Estimated by a model fitted to DFT

ML-predicted r²SCAN+rVV10 run on R-3 La4Ti3O12(0001) on Fd-3m MgAl2O4(111) finished: ideal work of separation (W_sep) = 2.99 J m-2
ML-predicted r²SCAN+rVV10 run on R3m NiS(11-20) on P6/mmm MgB2(10-11) finished: ideal work of separation (W_sep) = 1.95 J m-2
ML-predicted r²SCAN+rVV10 run on Mg2Si(110) [Fm-3m]/HfO2(100) [P42/nmc] stack finished: ideal work of separation (W_sep) = 1.51 J m-2
ML-predicted r²SCAN+rVV10 run on BaTiO3(010) [Amm2]/ThOSe(001) [P4/nmm] stack finished: ideal work of separation (W_sep) = 0.43 J m-2